Surrogate-model predictions

[estimated r2SCAN+rVV10] L21 Co₂MnSn(111) on a monoclinic InTaO₄(010) substrate (remark: this method failed a lab check: work of separation): work of separation = 1.88 J/m²
[estimated r2SCAN+rVV10] fcc Co(111) on a D88 Ti₅Si₃(101̄1) substrate: work of separation = 4.09 J/m²
[estimated r2SCAN+rVV10] I4/m Ti4O5(101) on P63/m Nb3Se4(10-10): work of separation = 1.72 J/m²
[estimated r2SCAN+rVV10] tetragonal Sr₂Nb₅O₉(001) on a cubic YPd₃(100) substrate: work of separation = 2.42 J/m²
[estimated r2SCAN+rVV10] Fm-3m TiN(100) on P-6m2 MoC(11-20): work of separation = 2.35 J/m²
[estimated r2SCAN+rVV10] Fm-3m Cu(110) on I-42d CuInS2(110) (remark: this method failed a lab check: work of separation): work of separation = 1.53 J/m²
[estimated r2SCAN+rVV10] tetragonal PaAs₂(001) on a cubic TaN(100) substrate: work of separation = 1.45 J/m²